{"compound": "Ca3AsCl3", "space_group": "Pm-3m", "system": "Rh-for-Ca substitution (Rh_Ca)", "method": "ML-r²SCAN+rVV10 with HSE06 band edges", "remark": "further charges may be stable", "transition level ε(0/−) measured from the VBM [eV]": 1.52}